{"compound": "CrHfS", "space_group": "P4/nmm", "method": "ML-DFT-r2SCAN", "widest phonon gap [cm-1]": 31}
{"compound": "LaHf2Ga2", "space_group": "P4/nmm", "method": "ML-DFT-r2SCAN", "permittivity at 633 nm (ε1)": 1.5}
{"compound": "Br6HfK2", "space_group": "Fm-3m", "system": "(110) facet", "method": "ML-r²SCAN+rVV10", "tensile surface stress averaged over directions [N/m]": 0.01}
{"compound": "CoO6Sb2Ti", "space_group": "P21/c", "method": "ML-r²SCAN+U shifted to the HSE06 gap", "Abbe number": 14.1}
{"compound": "N4ThUY2", "space_group": "R3m", "method": "ML-DFT-r2SCAN", "largest atomic moment [μB]": 1.55}
{"compound": "Li5Ni9O16", "space_group": "P2/m", "method": "ML-DFT-r2SCAN", "lead of parallel spins over the best other order [meV per magnetic atom]": -13}
{"compound": "S5TiY2", "space_group": "Pnma", "method": "ML-DFT-r2SCAN", "strongest infrared line [cm-1]": 235}
{"compound": "CuMoNiO7Pd", "space_group": "R-3", "method": "ML-r²SCAN+U shifted to the HSE06 gap", "direct absorption at 589 nm [per μm]": 0.0}
{"compound": "CoRhS4", "space_group": "P2/m", "method": "ML-r²SCAN+rVV10", "resistivity times mean free path [×10⁻¹⁶ Ω m²]": 15.6}
{"compound": "AgCrPd4", "space_group": "Pmmm", "method": "ML-DFT-r2SCAN", "hydrostatic bulk modulus [GPa]": 154}
{"compound": "Pmn21 Cu2ZnSiS4(010) on P-4m2 InGaAs2(112) [zincblende (110)]", "method": "ML-r²SCAN+rVV10 with HSE06 band edges", "conduction offset (film less substrate) [eV]": 1.43}
{"compound": "Ga11Ir3Ru3Y3", "space_group": "Fmm2", "method": "ML-DFT-r2SCAN", "density [g/cm³]": 9.5}
{"compound": "Na4P10Pb", "space_group": "P-4", "method": "ML-DFT-r2SCAN", "hole mass (in the ab plane) [m_e]": 1.61}
{"compound": "Eu2MgO7P2", "space_group": "P-421m", "system": "absolute temperature 300 K", "method": "ML-DFT-r2SCAN", "isochoric heat capacity [MJ/(m³ K)]": 2.07}
{"compound": "Ca3Cu2N4Zn2", "space_group": "P-3m1", "system": "absolute temperature 300 K", "method": "ML-DFT-r2SCAN", "lattice thermal diffusivity [mm²/s]": 3.25}
{"compound": "Ca2Co3Ir", "space_group": "R-3m", "method": "ML-DFT-r2SCAN", "elastic constant (C33) [GPa]": 170}
{"compound": "K2Se", "space_group": "Fm-3m", "method": "ML-r²SCAN+rVV10", "highest phonon frequency [cm-1]": 169}
{"compound": "CaFe3Pt8Rh2Si2", "space_group": "Pmmm", "method": "ML-DFT-r2SCAN", "absorption of a small sphere in water (700 to 1350 nm) [μm²/μm³]": 3.68}
{"compound": "SrIr2As2", "space_group": "P4/nmm", "method": "ML-DFT-r2SCAN", "cohesive energy with spin-orbit coupling [eV/atom]": 4.72}
{"compound": "GeNiPr", "space_group": "I41md", "method": "ML-DFT-r2SCAN", "reflectance (550 nm) [%]": 46.3}
{"compound": "Al2Zn3Sn3", "space_group": "Pmmm", "method": "ML-DFT-r2SCAN", "transverse sound speed [km/s]": 1.39}
{"compound": "Ag12GaSb3", "space_group": "P4/mmm", "method": "ML-DFT-r2SCAN", "reflectance (650 nm) [%]": 70.5}
{"compound": "Na3LiTi2O6", "space_group": "C2/m", "method": "ML-r²SCAN with spin–orbit coupling", "conduction spin splitting coefficient α [eV Å]": 0.0000}
{"compound": "CuReSe4", "space_group": "I41cd", "method": "ML-r²SCAN shifted to the HSE06 gap", "refractive index at 589 nm (across c)": 3.99}